Approximate values from a learned model for possibly hypothetical materials (not first-principles results):

orthorhombic MnNiPt3 in Cmcm, no. 63 | ML-r2SCAN meta-GGA | ΔHf -0.4 eV per atom
ZrC(100)/GeS monolayer junction | ML-r2SCAN+rVV10 | unrelaxed work of adhesion 1.0 J/m^2
CrTcO3 in P1 | ML-r2SCAN+U | effective mass of a hole (m*h) 5 m0
interface of In0.125Al0.0625Ga0.8125As with CdS1−xSex (x = 0.25) grown on CdS(001) | ML-HSE06+SOC (remark: this method failed a lab check) | valence band offset ΔEv (positive if lower in CdS0.75Se0.25) 1.2 eV
Ir(100)/SnO monolayer junction | ML-r2SCAN+rVV10 | unrelaxed work of adhesion 2.8 J/m^2
Pmc21 AlInN2(010) [wurtzite (10-10)] on C2/m MnPS3(001) | ML-r2SCAN+rVV10 with HSE06 band edges | valence band offset ΔEv (positive if lower in MnPS3) 1.0 eV
NiSi2(111)/MoSe2 monolayer junction | ML-r2SCAN+rVV10 | unrelaxed work of adhesion 0.4 J/m^2
orthorhombic CuHgAsS4(310) surface in Pna21, no. 33 | ML-r2SCAN meta-GGA | E_surf 0.2 J/m^2
AuI(001) (P42/ncm)/Ga2AsP(100) (P-4m2) [zincblende (110)] interface, coincidence cell 3 | ML-r2SCAN+rVV10 with HSE06 band edges | valence band offset ΔEv (positive if lower in Ga2AsP) -0.1 eV
AlP(110) (F-43m)/SrNb2O6(010) (P21/c) interface | ML-r2SCAN+rVV10 with HSE06 band edges | valence band offset ΔEv (positive if lower in SrNb2O6) 3.0 eV
orthorhombic Ca2MnNbO6(101) surface in Pccn, no. 56, from the bulk band edges | ML-HSE06 hybrid DFT | IP 5.1 eV
amorphous silicon scandium oxide (Sc/(Si+Sc) = 0.33) | ML-r2SCAN with HSE06's shift (remark: a learned potential made the glass; this method failed a lab check) | predicted Tauc optical gap 6.1 eV
ZnTlRhO4 in Imma, at 300 K | ML-r2SCAN meta-GGA | κ_lat without phonon-isotope scattering 10 W/m·K
V3Sn(100) (Pm-3n) on top of CdO(100) (Fm-3m) | ML-r2SCAN+rVV10 (remark: this method failed a lab check) | work per unit area to separate the interface into two free surfaces 2.7 J/m^2
Ir3Zr/amorphous HfO2 interface, with 2 O/nm² at the interface | ML-r2SCAN meta-GGA (remark: a learned potential made the glass) | unrelaxed W_sep 3.4 J/m^2
Si(100) contacted by Zr3Cu4Si2, with Mo segregation | ML-r2SCAN with HSE06 band edges (remark: this method failed a lab check) | ΦBn 0.3 eV
amorphous Si70Sr27Ti3 oxide | ML-r2SCAN meta-GGA (remark: a learned potential made the glass) | energy of formation -3.0 eV per atom
monoclinic Y2PaCr2 in C2/c, no. 15 | ML-r2SCAN meta-GGA | ρ(300 K) 166 μΩ cm
monolayer BiOCl on Cd(10-10) | ML-r2SCAN+rVV10 | unrelaxed work of adhesion 0.3 J/m^2
interface of Hg0.3125Zn0.6875S0.625Se0.375 with InxAl1−xP (x = 0.125) grown on GaSb(110) | ML-HSE06+SOC (remark: this method failed a lab check) | conduction band offset ΔEc (positive if lower in Hg0.3125Zn0.6875S0.625Se0.375) 0.7 eV
monoclinic Li4PuBi3S8 in Cm, no. 8, Bi on the Pu site (BiPu) | ML-r2SCAN+rVV10 with HSE06 band edges (remark: further charges may be stable) | ε(0/-1) − Ev 1.5 eV
triclinic CsRbTeCl2F4 in P-1, no. 2 | ML-r2SCAN meta-GGA | ΔHf -2.3 eV per atom
orthorhombic ZnSnO3 in Pnma, no. 62 | ML-r2SCAN meta-GGA | optical permittivity ε_opt 4.4
crystalline Ti3NbN4/amorphous Al2O3 interface, with 4.5 O/nm² at the interface | ML-r2SCAN meta-GGA (remark: a learned potential made the glass; this method failed a lab check) | effective work function of the metal on the dielectric 5.3 eV
monoclinic Y6TmAl15Ir9 in Pm, no. 6 | ML-r2SCAN meta-GGA | modulus of rigidity 51 GPa
Y2Mg3N4 in P63/mmc | ML-HSE06 hybrid DFT | predicted energy gap 2.4 eV
tetragonal FrRb4Au5 in P4/mmm, no. 123 | ML-r2SCAN meta-GGA | average electron effective mass 0.26 m0
Td-MoTe2/ZrSe3 monolayer junction | ML-r2SCAN+rVV10 | unrelaxed work of adhesion 0.3 J/m^2
rhombohedral CoTi2NbS6 in R-3, no. 148 | ML-r2SCAN+rVV10 | predicted energy gap 0.0 eV
rhombohedral Mg14CdZnS16 in R3m, no. 160 | ML-r2SCAN meta-GGA | ε(0) 7
KAcCuO3 in C2/m | ML-r2SCAN+rVV10 | predicted energy gap 1.1 eV
amorphous Si42Ge30Zr28 | ML-r2SCAN meta-GGA (remark: a learned potential made the glass) | static k value 19